Output of a DFT surrogate for real and hypothetical materials (not first-principles results):

1L BiOBr contacted by graphite was studied in ML-r2SCAN+rVV10 with HSE06 band edges (remark: this method failed a lab check), where its φBn equals -0.2 eV.
Within an ML model of a learned potential, amorphous Ge₀.₈₆Mg₀.₁₁Ta₀.₀₃O₁.₅₃₁N₀.₂₄₉ is found to have a mass density of 3.7 g/cm3.